Estimated by a model fitted to DFT

bixbyite In2O3, As on O's site next to interstitial Cr by ML-HSE06 => energy gain upon As_O(+3) + Cr_i(+2) → As_O–Cr_i(+5) -1.08 eV
InGaAs2 (P-4m2), manganese migration by the interstitial mechanism, ordered zinc-blende, charge +1 by ML-r2SCAN => energy barrier for diffusion (excluding formation) 0.35 eV
wurtzite AlN (P63mc), Zn_Al substitutional defect in the first coordination shell of Na at a site normally held by Al by ML-HSE06 => binding energy (positive if they attract) (Na_Al(0) + Zn_Al(-1) → Na_Al–Zn_Al(-1)) 0.4 eV
WSe2 (P63/mmc), P migration by the interstitial mechanism, bulk 2H, charge 0 by ML-HSE06 => migration barrier 1.03 eV